Estimates for ideal, clean interfaces

the interface between Al(001) and TaN-terminated ε-TaN-structured TaN(0001) was studied in surrogate r2SCAN+rVV10 (remark: this method has passed no lab check, and failed one on pairs that react), where its work of separation equals 2.3 J/m2.

Within surrogate r2SCAN+rVV10, the Zr5Si3(10-10)/LaRh2(110) interface is found to have a work of separation of 4.63 J/m2.

Within surrogate r2SCAN+rVV10, the Ti4O5(101)/Nb5Se4(100) interface is found to have a work of separation of 1.47 J/m2.

Within surrogate r2SCAN+rVV10, the Ti3Al(0001)/NbIr3(111) interface is found to have a work of separation of 5.8 J/m2.

the RhSi(110)/CoPt(101) interface was studied in surrogate r2SCAN+rVV10, where its work of separation equals 3.29 J/m2.

the Er(0001)/SbI3(0001) interface was studied in surrogate r2SCAN+rVV10 (remark: this method failed a lab check: work of separation), where its work of separation equals 2.08 J/m2.

Within surrogate r2SCAN+rVV10, Pm-3m TiRe(110) on Fm-3m Al(100) is found to have a work of separation of 4.33 J/m2.

Within surrogate r2SCAN+rVV10, the BiOF(001)/Rb2PtC2(10-10) interface is found to have a work of separation of 0.32 J/m2.

the TaSi2(10-10)/CrB(021) interface was studied in surrogate r2SCAN+rVV10, where its work of separation equals 5.04 J/m2.

the FeAl3Si2(100)/IrGe4(10-11) interface was studied in surrogate r2SCAN+rVV10, where its work of separation equals 2 J/m2.

Within surrogate r2SCAN+rVV10, C2/m TiO(20-1) on Fm-3m Rh(110) is found to have a work of separation of 4.12 J/m2.

the FeNi(001)/AuSn(10-11) interface was studied in surrogate r2SCAN+rVV10, where its work of separation equals 2.56 J/m2.

the Pt2Si(101)/tetragonal MoO2(001) interface was studied in surrogate r2SCAN+rVV10, where its work of separation equals 1.58 J/m2.

Within surrogate r2SCAN+rVV10, the LiTl(111)/CsAu(110) interface (remark: this method failed a lab check: work of separation) is found to have a work of separation of 0.71 J/m2.

Within surrogate r2SCAN+rVV10, the MgAl2O4(100)/BaMg2Sb2(0001) interface is found to have a work of separation of 1.54 J/m2.

Within surrogate r2SCAN+rVV10, the tetragonal GeO2(110)/Ag3AsSe3(11-20) interface is found to have a work of separation of 0.5 J/m2.